Surrogate-model predictions for materials that may not exist

formula & method & remark & ΦBn [eV] \\
\hline
Cmcm NbB(010) on Pbca HfO2(010) & ML-r²SCAN+rVV10 with HSE06 band edges & this method failed a lab check & 1.53 \\
P63/mmc Mg(0001) on Cmcm BaCu4S3(010) & ML-r²SCAN+rVV10 with HSE06 band edges & this method failed a lab check & 0.09 \\
Pm-3m ScPt (110) contact on Cmcm Sr2Ta2O7 (010) & ML-r²SCAN+rVV10 with HSE06 band edges & this method failed a lab check & -0.06 \\
Fm-3m Al (100) contact on P2_1 Te2O5 (001) & ML-r²SCAN+rVV10 with HSE06 band edges & this method failed a lab check & 0.44 \\
Fm-3m Co2FeAl (110) contact on P-1 HfZrO4 (001) [baddeleyite (001)] & ML-r²SCAN+rVV10 with HSE06 band edges & this method failed a lab check & 1.53 \\
Pm-3m PrCd(100) on P-4m2 InGaAs2(100) [zincblende (110)] & ML-r²SCAN+rVV10 with HSE06 band edges & this method failed a lab check; 4f levels left out & 0.05 \\
P6/mmm NdGa2 (0001) contact on P3_221 SiO2 (01-11) & ML-r²SCAN+rVV10 with HSE06 band edges & this method failed a lab check; 4f levels left out & 2.30 \\
Fm-3m Au (100) contact on I4_1/a CaWO4 (101) & ML-r²SCAN+rVV10 with HSE06 band edges & this method failed a lab check & 2.91 \\
Pnma Cr3C2 (001) contact on R-3m MgAl2Se4 (0001) & ML-r²SCAN+rVV10 with HSE06 band edges & this method failed a lab check & 0.20 \\
Pnma Ni2Si (001) contact on P-42_1m BaS3 (100) & ML-r²SCAN+rVV10 with HSE06 band edges & this method failed a lab check & 1.41 \\
Pm-3m Cu3Au(100) on P21/c TaON(100) & ML-r²SCAN+rVV10 with HSE06 band edges & this method failed a lab check & 0.35 \\
Cmc2_1 MoP2 (010) contact on Pca2_1 ZrO2 (100) & ML-r²SCAN+rVV10 with HSE06 band edges & this method failed a lab check & 1.35 \\
P6_3/mmc Tm (0001) contact on C2/c Al2Ge2O7 (100) & ML-r²SCAN+rVV10 with HSE06 band edges & this method failed a lab check; 4f levels left out & 0.79 \\
I4/m Ti5Se4 (110) contact on I-42m Zr3GeO8 (001) & ML-r²SCAN+rVV10 with HSE06 band edges & this method failed a lab check & 1.09 \\
I4_1md NbAs (101) contact on F-43m ScAs (110) & ML-r²SCAN+rVV10 with HSE06 band edges & this method failed a lab check & 0.75 \\
Im-3m Nb (100) contact on P2/c InNbO4 (010) & ML-r²SCAN+rVV10 with HSE06 band edges & this method failed a lab check & 0.74 \\
Fm-3m Ir(111) on P4/nmm LiOH(001) & ML-r²SCAN+rVV10 with HSE06 band edges & this method failed a lab check & 4.15 \\
Pm-3m AuZn (110) contact on I-4 ZnIn2Se4 (100) & ML-r²SCAN+rVV10 with HSE06 band edges & this method failed a lab check & 0.58 \\
Im-3m W (110) contact on Fm-3m NaI (100) & ML-r²SCAN+rVV10 with HSE06 band edges & this method failed a lab check & 1.34 \\
P6_3/mmc Zr (0001) contact on P2_1/c La2SiO5 (010) & ML-r²SCAN+rVV10 with HSE06 band edges & this method failed a lab check & 1.61 \\
Fm-3m Au (111) contact on R-3m Bi2Se3 (0001) & ML-r²SCAN+rVV10 with HSE06 band edges & this method failed a lab check & -0.81 \\
Fm-3m Cu(110) on Fm-3m CaF2(110) & ML-r²SCAN+rVV10 with HSE06 band edges & this method failed a lab check & 3.41 \\
Im-3m Fe(110) on P-3m1 SrMg2As2(0001), fit 3 & ML-r²SCAN+rVV10 with HSE06 band edges & this method failed a lab check & 0.44 \\
I4/mmm VNi3 (101) contact on F-43m BeS (110) & ML-r²SCAN+rVV10 with HSE06 band edges & this method failed a lab check & 1.53 \\